compound  space group  case  theory  remark  formation energy with Fermi level in mid gap [eV]
Sr3As4  Fdd2  silicon-on-arsenic substitution, in the growth that favours it most  ML-r2SCAN+rVV10 with HSE06 band edges  further charges may be stable  1.61